Output of a DFT surrogate

ML-r2SCAN+rVV10 run on amorphous Ag0.39Nb0.35Te0.1S0.16 (remark: a learned potential made the glass) finished: average atomic coordination = 9
ML-r2SCAN+rVV10 run on amorphous N-H (41 at.% H, balance N, mass density 2.347 g cm⁻³) (remark: a learned potential made the glass; the potential biases the coordination) finished: average atomic coordination = 4
ML-DFT (r2SCAN) run on amorphous Zr0.46Ti0.43B0.11 (remark: a learned potential made the glass) finished: average atomic coordination = 12
ML-r2SCAN+rVV10 run on amorphous In0.23Dy0.15Si0.05Se0.57 (remark: a learned potential made the glass) finished: average atomic coordination = 4
ML-r2SCAN+rVV10 run on amorphous Ge0.3Se0.06S0.64 (remark: a learned potential made the glass) finished: average atomic coordination = 3
ML-r2SCAN+rVV10 run on amorphous Zr–O (70 at.% Zr and 30 at.% O, mass density 1.643 g cm⁻³) (remark: a learned potential made the glass; the potential biases the coordination) finished: average atomic coordination = 8
ML-r2SCAN+rVV10 run on amorphous Ag0.29As0.06S0.65 (remark: a learned potential made the glass) finished: average atomic coordination = 4
ML-DFT (r2SCAN) run on amorphous Hf0.72Nb0.09Co0.05P0.14 (remark: a learned potential made the glass) finished: average atomic coordination = 12
ML-DFT (r2SCAN) run on amorphous Zr0.76Ni0.18Mo0.06 (remark: a learned potential made the glass) finished: average atomic coordination = 12
ML-r2SCAN+rVV10 run on amorphous In0.45Ge0.09Sb0.46 (remark: a learned potential made the glass) finished: average atomic coordination = 4
ML-r2SCAN+rVV10 run on amorphous Zr0.27As0.3Te0.28S0.15 (remark: a learned potential made the glass) finished: average atomic coordination = 4
ML-r2SCAN+rVV10 run on amorphous Zr0.5Ge0.11Te0.39 (remark: a learned potential made the glass) finished: average atomic coordination = 8